A fitted model's guesses (not first-principles results)

ML-r2SCAN+rVV10 run on ZrAs3Se2 (R-3m) finished: reflectance at a wavelength of 550 nm = 40.6 %
ML-r2SCAN run on TaNiPt2 (Pmmn) finished: reflectance at a wavelength of 550 nm = 54.3 %
ML-r2SCAN run on Cu2LaIn9 (P4/mmm) finished: reflectance at a wavelength of 550 nm = 78.6 %
ML-r2SCAN run on Zr3NiRhAuZn3 (P-6) finished: reflectance at a wavelength of 550 nm = 59.8 %
ML-r2SCAN run on LaYNi2Ag2Sn4 (P-3m1) finished: reflectance at a wavelength of 550 nm = 48.4 %
ML-r2SCAN run on V6NiAu (Pm-3) finished: reflectance at a wavelength of 550 nm = 65.1 %
ML-r2SCAN run on CaZn8 (I4/mmm) finished: reflectance at a wavelength of 550 nm = 81.8 %
ML-r2SCAN run on Zr3CuGa3Ge2 (P-62m) finished: reflectance at a wavelength of 550 nm = 52.4 %
ML-r2SCAN run on BaCaCoPt (Cmmm) finished: reflectance at a wavelength of 550 nm = 43.9 %
ML-r2SCAN run on Ag3Ir5 (I-4m2) finished: reflectance at a wavelength of 550 nm = 69.8 %
ML-r2SCAN run on SrFeCoP2 (I-4m2) finished: reflectance at a wavelength of 550 nm = 44.3 %
ML-r2SCAN run on Hf2Mg4Zr3Ga2Ru (Pmm2) finished: reflectance at a wavelength of 550 nm = 55.3 %
ML-r2SCAN run on MgPd8Te2 (C2/m) finished: reflectance at a wavelength of 550 nm = 56.4 %
ML-r2SCAN run on Ba3PtCu (Cmmm) finished: reflectance at a wavelength of 550 nm = 38.9 %
ML-r2SCAN+rVV10 run on OsCl (P-3m1) finished: reflectance at a wavelength of 550 nm = 35.7 %
ML-r2SCAN run on Rh3Cd3PdCuAl (P-6) finished: reflectance at a wavelength of 550 nm = 55.9 %
ML-r2SCAN run on YbCdPr (P-62m) finished: reflectance at a wavelength of 550 nm = 58.6 %
ML-r2SCAN run on Ta5Mn12Ag8Mo5 (F-43m) finished: reflectance at a wavelength of 550 nm = 57.9 %
ML-r2SCAN+rVV10 run on Ba2Sr3Zr3ZnBi6 (C2) finished: reflectance at a wavelength of 550 nm = 37.7 %
ML-r2SCAN run on CaRhAuGa2 (P4/nmm) finished: reflectance at a wavelength of 550 nm = 64.5 %
ML-r2SCAN run on BaMgPtGe2 (I-4m2) finished: reflectance at a wavelength of 550 nm = 46.1 %
ML-r2SCAN run on LaNbSn (P-62m) finished: reflectance at a wavelength of 550 nm = 51.2 %
ML-r2SCAN run on GdIr2Sn2 (P4/nmm) finished: reflectance at a wavelength of 550 nm = 48.4 %
ML-r2SCAN run on TiPd4Au (Cmme) finished: reflectance at a wavelength of 550 nm = 64.5 %
ML-r2SCAN run on MnRu2Zn2C (P4/mmm) finished: reflectance at a wavelength of 550 nm = 51.7 %
ML-r2SCAN run on PdBe2 (I4/mmm) finished: reflectance at a wavelength of 550 nm = 57.7 %
ML-r2SCAN run on Ba2PdZn3Ge4 (P-4m2) finished: reflectance at a wavelength of 550 nm = 48.4 %
ML-r2SCAN run on Hf2Ga3Co6B7Pd20 (R-3m) finished: reflectance at a wavelength of 550 nm = 56.4 %
ML-r2SCAN run on MgPtBi (F-43m) finished: reflectance at a wavelength of 550 nm = 31.0 %
ML-r2SCAN run on WRu3Ir2 (P4/mmm) finished: reflectance at a wavelength of 550 nm = 69.3 %
ML-r2SCAN run on Ca4Rh2Pd (C2/m) finished: reflectance at a wavelength of 550 nm = 47.7 %
ML-r2SCAN run on BaSr3Hf4Pd4S12 (P4/nmm) finished: reflectance at a wavelength of 550 nm = 30.5 %